Within ML-DFT-HSE06, monoclinic Pb₂ZrTiO₆ in Cm is found to have a predicted band gap of 3.80 eV.

Mg24Bi8N7 in I41/amd was studied in ML-DFT-r2SCAN, where its predicted band gap equals 0.00 eV.

the interface between AlHf and a-SiO₂ was studied in ML-DFT-r2SCAN (remark: a learned potential made the glass), where its unrelaxed work of separation equals 1.64 J/m².

monoclinic BaC₂(403̄) in C2/m (from the bulk band edges) was studied in ML-DFT-HSE06, where its ionization energy equals 5.33 eV.

Within ML-DFT-r2SCAN, the (11-20) surface of Er3Al3Fe4Ge4 in R-3m is found to have a work function of 3.92 eV.

Substitutional As on the S site in monoclinic ZrS₃ in P2₁/m was studied in ML-DD-RSH-CAM (remark: further charges may be stable), where its transition level above valence band (+1/0) equals 1.26 eV.

a-NTmO₄ in contact with GaN was studied in ML-r2SCAN with hybrid band edges (remark: a learned potential made the glass; this method failed a lab check; 4f levels left out), where its electron barrier equals 1.81 eV.

P3̄m1 ZrS₂(0001)/P6₃/mmc BN(0001) was studied in ML-r2SCAN+rVV10 with HSE06 band edges, where its valence offset (film less substrate) equals -0.20 eV.

monoclinic LaZnInSe₃ in P2₁/m was studied in ML-r2SCAN+rVV10, where its hole mass equals 0.79 m_e.

IrGa on AlN(0001) was studied in ML-DFT-r2SCAN, where its interface energy equals 1.73 J/m².

Within ML-DFT-HSE06, orthorhombic In₄SbP₃ in Amm2 is found to have a predicted band gap of 0.51 eV.

Within ML-DFT-r2SCAN, tetragonal Hf₂MoTl in I4/m is found to have a phonon-limited resistivity at 300 K of 34.2 μΩ cm.